The (100) surface of Co4SnBi2B2O12 (Pc) was studied in ML-RPBE, where its Ead of H using RPBE equals -0.1 eV. The (001) surface plane of InBa5Zn (P4/mmm) was studied in ML-BEEF-vdW, on RPBE's structures, where its CO adsorption energy (BEEF-vdW) equals -1.3 eV. Within an ML model of the study of adsorption in HSE06 (starting from r2SCAN's structures), the (101) surface plane of Li2HgSiSe4 (I-4) is found to have a DFT-HSE06 adsorption energy of atomic hydrogen of 0.9 eV. Within ML-r2SCAN meta-GGA, the (110) surface plane of Ni2GdO4 (Pba2) is found to have an E_ads(O) from r2SCAN of 1.8 eV. Within an ML model of the study of adsorption in HSE06+D4 (starting from r2SCAN's structures), the (100) surface plane of Ca3AlAs3 (Pnma) is found to have a HSE06-D4 adsorption energy of CO of -0.5 eV. The (120) surface plane of Ca3Mg4Cd3Si2S12 (Pmn2_1) was studied in ML-r2SCAN meta-GGA, where its E_ads(H) from r2SCAN equals -0.1 eV. The (100) surface plane of LuGaO3 (C2/m) was studied in an ML model of the study of adsorption in HSE06+D4 (starting from r2SCAN's structures), where its HSE06-D4 adsorption energy of CO equals -0.1 eV. Within ML-RPBE, the (01-12) surface plane of LaZr6Nb2Co25Ru7 (P3m1) is found to have an Ead of N using RPBE of -1.5 eV. The (011) surface of Pu2Cu2Ni8BiPd5 (Pmma) was studied in ML-r2SCAN meta-GGA, where its E_ads(F) from r2SCAN equals -1.6 eV. The (221) surface plane of KTb15Si3Se17 (Cc) was studied in ML-RPBE, where its Ead of H using RPBE equals -0.2 eV. Within ML-RPBE, the (20-21) surface plane of Y2CoSi3 (P6/mmm) is found to have an Ead of N using RPBE of -1.0 eV. The (100) surface of Sn4GeP3 (P-43m) was studied in ML-r2SCAN meta-GGA, where its E_ads(H) from r2SCAN equals -0.3 eV.